{"formula": "Hf3TaN2", "sg": "P-3m1", "xc": "ML-r2SCAN meta-GGA", "electronic density of states at the Fermi level N(E_F) [per eV per atom]": 0.492}
{"formula": "Zn3P2Pd2Se4O8", "sg": "Pm", "xc": "ML-r2SCAN meta-GGA", "lattice contribution to the permittivity ε_latt": 3.92}
{"formula": "PdMoLuBaO₇", "sg": "P6₃/mmc", "xc": "ML-r2SCAN meta-GGA", "ΔE to next CB (same spin) [eV]": 0.01}
{"formula": "Sn₁₅Na₁₅Br₂Ca₂N₃O₃", "sg": "P1̄", "xc": "ML-r2SCAN+rVV10", "average sound velocity [km/s]": 2.41}
{"formula": "Al₂Ag₂Se₃S", "sg": "C2", "case": "H interstitial defect, at the allowed chemical potentials that minimize its formation energy", "xc": "ML-r2SCAN with HSE06 band edges", "remark": "further charges may be stable", "E_f(q = 0, E_F = E_VBM) [eV]": 2.30}
{"formula": "NbOsNiO₆", "sg": "P4₂nm", "xc": "ML-r2SCAN+U and HSE06", "maximum IR mode intensity [km/mol]": 4142}
{"formula": "TcCu₂Br₆", "sg": "R3̄", "xc": "ML-HSE06 hybrid DFT", "predicted lowest direct bandgap [eV]": 1.62}
{"formula": "VCoC₂", "sg": "P6₃/mmc", "xc": "ML-r2SCAN meta-GGA", "reflectance at the dip [%]": 47.5}